# Approximate values from a learned model for possibly hypothetical materials (not calculations)

Task: estimate the ML-r²SCAN result for Sr2Cu2Pt (space group C2/c).
Answer: states at Fermi level 0.406 per eV per atom

Q: What does ML-r2SCAN+U give for TiP2TeO8 (space group C2/c)?
A: The hole density of states mass is 6.8 m_e.

Q: What does ML-r2SCAN + spin-orbit coupling give for Ag4RhF7 (space group F-43m)?
A: The valence spin splitting is 7.04 meV.

Task: estimate the ML-r²SCAN result for Ca2AgGaN (space group P21/m).
Answer: net moment 0.000 μB/atom

Task: estimate the ML-r²SCAN result for Mo7Al6B28 (space group P6/m).
Answer: mean sound speed 6.19 km/s

Q: What does ML-r2SCAN+U and HSE06 give for Pb6O11 (space group P-1)?
A: The electronic polarisability is 38.4 Å³ per formula unit.

Task: estimate the ML-r²SCAN result for Ni2Pd5Ir4Au (space group P4/mmm).
Answer: size of the spin polarisation at Fermi level 3.9 %

Q: What does ML-r²SCAN give for Mg3Ga12Sn3Se8S16 (space group P-31m) (at 300 K)?
A: The tunnelling percent of conductivity is 13.5.

Q: What does ML-r²SCAN give for TaZr9Sn2 (space group P4/mmm)?
A: The formation energy with spin-orbit coupling is -0.22 eV/atom.

Q: What does ML-r2SCAN+rVV10 give for Mn8Fe6Se7S7 (space group Cmme)?
A: The mean interband ε2 from 800 to 2500 nm is 4.2.

Q: What does ML-HSE give for Na2Ra2UO2S4 (space group P-1)?
A: The estimated least direct gap is 2.56 eV.

Task: estimate the ML-GGA-PBEsol result for CaRu4N3 (space group P4/mmm).
Answer: magnetisation 0.024 T